None of the values below was calculated or measured; each is a machine-learned estimate of what the named method would yield. Some random noise has been added.

The ML-predicted HSE06 data give the pair dissociation energy (energy needed to split the neutral pair into isolated neutral defects) for S substituting for Si immediately neighbouring one C atom in an interstitial position in SiGe, ordered as zinc blende (the real alloy is random) as 1.6 eV.
Evaluating the defect-defect binding energy for Nb occupying one Ge site adjacent to the Se-on-Ge substitution in SiGe (F-43m) (remark: all defects neutral) with ML-predicted HSE06 gives 0.7 eV.
System: the F_i defect held at a vacancy decorated with three C on adjacent substitutional sites in germanium; functional: ML-predicted HSE06; trapping energy (energy released when the neutral cluster binds one more neutral interstitial): about 2.5 eV.
Property: interstitial trapping energy (energy before capture minus energy after, neutral charge states throughout); system: a vacancy whose nearest neighbours include two Ga in Si (Fd-3m) with interstitial Cr attached; ML-predicted HSE06 value: 2.08 eV.
Turning to the dopant-decorated vacancy Ga3ZnV in Ge, the ML-predicted HSE06 full dissociation energy (cost of separating the cluster into a vacancy and individual dopants, all neutral) amounts to about 2.5 eV.
Modelling Bi occupying one Si site adjacent to S at a site normally held by Si in silicon with ML-predicted HSE06, one finds that the binding energy (neutral pair relative to its separate neutral parts, positive if bound) is 1.10 eV.
The ML-predicted HSE06 functional places the vacancy-dopant cluster binding energy (amount by which the neutral cluster lies below all its isolated neutral parts) for a vacancy decorated with two Zn and one S on adjacent substitutional sites in Si (Fd-3m) at about 6.6 eV.
Based on ML-predicted HSE06, the pairwise binding energy for one Al atom in place of a host Ge atom as a nearest neighbour of one Mo atom in an interstitial position in Ge (remark: all defects neutral) is estimated at about 1.2 eV.
The entry for the dopant-decorated vacancy MgAsV in germanium (remark: all defects neutral) records the ML-predicted HSE06 overall binding energy as 3.3 eV.
Modelling the vacancy-dopant cluster Al2SeV in Si (Fd-3m) with ML-predicted HSE06, one finds that the total complex binding energy (summed formation energies of the neutral constituents minus that of the neutral cluster) is about 4.91 eV.
For the complex formed when the Li_i defect joins the vacancy-dopant cluster Be3V in Ge (Fd-3m), the capture energy (drop in energy on adding one neutral interstitial to the neutral cluster) at the ML-predicted HSE06 level of theory is 1.72 eV.
